Estimates from a network trained on simulations for materials that may not exist (not first-principles results):

| crystal | space group | theory | Drude plasma frequency [eV] |
|---|---|---|---|
| Fe3Co8Ir3Rh8 | R-3m | ML-r2SCAN+rVV10 | 4.37 |
| Sr20Ag17Au16 | Cm | ML-r2SCAN+rVV10 | 2.76 |
| MoNiB4 | P-6m2 | ML-r2SCAN | 3.63 |
| O6Ag5 | P1 | ML-r2SCAN | 1.38 |
| BaCaCo2Si4 | P2/m | ML-r2SCAN | 3.04 |
| Y3AuNi12 | P4/mmm | ML-r2SCAN | 3.06 |
| Sn6PAs3Se2 | C2/m | ML-r2SCAN+rVV10 | 5.93 |
| SrZnCu2 | Cmcm | ML-r2SCAN | 5.12 |
| Dy2Pt9Ge3 | Cm | ML-r2SCAN | 2.86 |
| CuCoSe4 | P21/c | ML-r2SCAN | 2.53 |
| Th4TaV3Cu4 | Cmmm | ML-r2SCAN | 2.61 |
| AuSiAsP2 | Cm | ML-r2SCAN | 1.13 |